crystalline ZrN on amorphous HfSiO4 with 2 O/nm² between them by ML-DFT-r2SCAN (remark: a learned potential made the glass) → unrelaxed work of separation 2.6 J/m²
Pt2V3Si (space group P63/mmc), (11-20) surface by ML-DFT-r2SCAN → surface energy 2.1 J/m2
IrSiS (space group P21/c), Si vacancy, in the growth that favours it most by ML-r2SCAN with HSE06 band edges (remark: further charges may be stable) → formation energy with Fermi level in mid gap 3.4 eV
Ga–Si–Te–Se glass (5 at.% Ga, 21 at.% Si, 67 at.% Te and 7 at.% Se) by ML-r2SCAN+D3 (remark: a learned potential made the glass) → formation energy 0.0 eV/atom
Ta-Si-Y-O-N glass (cation ratio Ta:Si:Y = 41:35:24, N/(N+O) = 0.4) by an ML model of a learned potential → density 5.9 g/cm³
Nd3Al5SiO14 (space group P3) by ML-DFT-r2SCAN (remark: 4f levels left out) → predicted band gap 5.3 eV
K2PbGe(NO2)6 (space group C2) by ML-DFT-r2SCAN → predicted band gap 2.6 eV
BaTaNbAg3NO6 (space group P-1) by ML-DFT-r2SCAN → mean electron effective mass 0.7 m_e
Mo2B on 6H-SiC(000-1) by ML-r2SCAN with HSE06 band edges (remark: this method failed a lab check) → electron barrier 1.2 eV
CeHo3S6 (space group P222) by ML-DFT-r2SCAN (remark: without LO-TO splitting) → highest zone-center phonon frequency 345 cm-1
AlF3 (11−20)/Cu (001) interface by ML-r2SCAN+rVV10 with HSE06 band edges → electron barrier 1.6 eV
K3Bi2NpTe6 (space group C2/m), (31-1) slab, from the bulk band edges by ML-DFT-HSE06 → ionization energy 4.8 eV